Predictions of a model fitted to DFT for materials that may not exist (not simulated directly)

When cubic ordered Mg0.5Zn0.5InF3 (Fm-3m) is calculated with ML-r²SCAN, the m_h is 1.6 m_e.

We ran ML-r2SCAN+rVV10 on tetragonal C10H8CdN2O4S (P-42_1m) and found that its m_h is 5 m_e.

When monoclinic FNZr (C2/c) is calculated with ML-r2SCAN+rVV10, the m_h is 1.1 m_e.

When GeNbSbO5 (Pnma) is calculated with ML-r2SCAN+rVV10, the m_h is 2.1 m_e.

When orthorhombic F4Sb (P2_12_12_1) is calculated with ML-r2SCAN+U, the m_h is 5 m_e.

When Rb2LiVSe4 (Fddd) is calculated with ML-r2SCAN+rVV10, the m_h is 1.6 m_e.

When monoclinic O12P4Sb (P2_1) is calculated with ML-r2SCAN+rVV10, averaged at 300 K, the mean hole effective mass m_h* is 10 m_e.

We ran ML-r²SCAN on orthorhombic CCaK3O7P (Pmmn) and found that its m_h is 8 m_e.

We ran ML-r²SCAN on rhombohedral Cu18Hf2O24Pt (R-3m) and found that its m_h is 3 m_e.

When triclinic Ag3F6GeO2 (P-1) is calculated with ML-r2SCAN+U+rVV10, the m_h is 9 m_e.

We ran ML-r2SCAN+rVV10 on triclinic C11H15N3O5 (P-1) and found that its m_h is 10 m_e.

We ran ML-r²SCAN on hexagonal BaO13Si3Y4 (P6_3) and found that its m_h is 6 m_e.